| Crystal | Space group | Case | Functional | Remark | Result |
|---|---|---|---|---|---|
| tetragonal Bi₃Ba₄O₁₀ | No. 139 | (001)-oriented surface | ML-r2SCAN | - | workfunction 2.6 eV |
| rhombohedral In₂Zn₂Mg₂La | No. 166 | - | ML-r2SCAN | - | ΔHf -0.4 eV atom⁻¹ |
| amorphous Zr56Hf38Sc6 oxide | - | - | ML-r2SCAN+rVV10 | a learned potential made the glass | volumetric mass density 7.0 g/cm^3 |
| amorphous 32.5Al₂O₃-43.7ZrO₂-23.8TiO₂ (mol%) | - | - | ML-r2SCAN | a learned potential made the glass | static dielectric constant 16 |
| orthorhombic Mn₁₃O₂₄P₂ | No. 24 | - | ML-r2SCAN+U | - | CBM effective mass 2.0 m_0 |
| Rh(111) deposited on rock salt-structured TaC(001) | - | - | ML-r2SCAN+rVV10 | this method failed a lab check | interfacial work of separation 3.9 J/m² |
| orthorhombic Fe₃In₇Zn₃Gd₂O₂₀ | No. 63 | Zn on the In site (Zn_In) | ML-r2SCAN with HSE06 band edges | further charges may be stable | acceptor level (0/-1) above Ev 0.6 eV |
| Fe(110) deposited on bixbyite-structured Sc₂O₃(110) | - | - | ML-r2SCAN+rVV10 with HSE06 band edges | - | n-type Schottky barrier height 1.9 eV |
| SrTiO3/Sr0.5Ca0.5Hf0.25Sn0.75O3 on BaSn0.5Ge0.5O3(001) | - | - | an ML model of a dielectric-dependent hybrid + SOC | this method failed a lab check | VBM of SrTiO₃ relative to Sr₀.₅Ca₀.₅Hf₀.₂₅Sn₀.₇₅O₃ 1.0 eV |
| monoclinic Hg₂ZnCa₆Se₉ | No. 12 | - | ML-r2SCAN+rVV10 | - | incompressibility 53 GPa |
| orthorhombic LuGdS₃ | No. 63 | - | ML-r2SCAN | - | predicted Eg 1.1 eV |
| InGaP (50% In)/InAlAs (12.5% In) interface (substrate: InP(001)) | - | - | ML-HSE06 + SOC | this method failed a lab check | CBM of In₀.₁₂₅Al₀.₈₇₅As relative to In₀.₅Ga₀.₅P 0.2 eV |
| amorphous Si₆B₂₀C₆₃N₁₁ (2.937 g/cc) | - | - | ML-r2SCAN+rVV10 | a learned potential made the glass | ΔEf 0.3 eV atom⁻¹ |
| monoclinic NiIn₄GeC | No. 8 | - | ML-r2SCAN | - | ΔHf 0.0 eV atom⁻¹ |
| Sc2TaS5 | P-1 | (010) surface | ML-r2SCAN+rVV10 | - | specific surface energy 0.6 J/m² |
| orthorhombic TaSi₂ | No. 63 | diffusion of interstitial Si, path: the easiest | ML-r2SCAN on a learned potential's paths | - | migration energy 0.7 eV |
| Mo₃Ir/Al₂O₃ interface, with 2 interfacial O atoms per nm² | - | - | ML-r2SCAN | a learned potential made the glass | unrelaxed work of separation 2.3 J/m² |
| Fr6SnH8 | P-6 | - | ML-r2SCAN+rVV10 | - | effective mass of holes 1.6 m_0 |
| tetragonal SrZnF₄(101) on cubic Cu₂O(110) | - | - | ML-r2SCAN+rVV10 | this method failed a lab check | interfacial work of separation 1.3 J/m² |
| monoclinic BiAu₆IrBa₂ | No. 12 | - | ML-r2SCAN | - | predicted Eg 0.0 eV |
| Ta₇₅Mo₂₅ glass | - | - | ML-r2SCAN | a learned potential made the glass | ΔEf 0.2 eV atom⁻¹ |
| rhombohedral MgAcGeI | No. 166 | - | ML-r2SCAN+rVV10 | - | effective mass of holes 2.2 m_0 |
| Tl3AlCl6 | P63mc | - | ML-r2SCAN+rVV10 | - | CBM effective mass 0.9 m_0 |
| cubic SnF₃ | No. 225 | (210)-oriented surface | ML-r2SCAN | - | specific surface energy 0.1 J/m² |
| amorphous P₅₃Sn₉Te₃₈ | - | - | ML-r2SCAN+rVV10 | a learned potential made the glass | volumetric mass density 4.6 g/cm^3 |
| cubic Rh₄Co₃CaO₁₂ | No. 204 | (100)-oriented surface | ML-r2SCAN+U | - | specific surface energy 1.7 J/m² |
| VNi₂ contact on AlN(0001) | - | - | ML-r2SCAN | - | interfacial energy γ 2.6 J/m² |
| tetragonal Bi₂Y₄N | No. 139 | (103)-oriented surface | ML-r2SCAN | - | specific surface energy 0.8 J/m² |
| triclinic Mg₂Zn₁₃ | No. 2 | (010)-oriented surface | ML-r2SCAN | - | specific surface energy 0.8 J/m² |
| rhombohedral AlNaK₂H₆ | No. 166 | Na self-interstitial (Naᵢ) | ML-r2SCAN with HSE06 band edges | further charges may be stable | donor level (+1/0) above Ev 3.6 eV |
| Cs4Bi3C21 | P-3m1 | (10-13) surface | an ML model of the study of adsorption in HSE06+D4 (starting from r2SCAN's structures) | - | energy of adsorption of COOH from the D4-corrected HSE06 hybrid functional -1.0 eV |
| amorphous In15Sb18As6Si61 | - | - | ML-r2SCAN | a learned potential made the glass | static dielectric constant 20 |